Machine-learning estimates for materials that may not exist (not calculations)

an ML model of the study of a defect (r2SCAN, against HSE06's band edges) gives a P_S center in GaBe2CuS4 [I-42m] (remark: further charges may be stable) a defect formation enthalpy at mid-gap E_F under the growth conditions most favourable to the defect of 0.7 eV.
ML-r2SCAN+rVV10 gives a Bi(0001) coating on B-terminated aluminium diboride-type TiB2(0001) (remark: this method failed a lab check) an interfacial work of separation of 1.5 J m-2.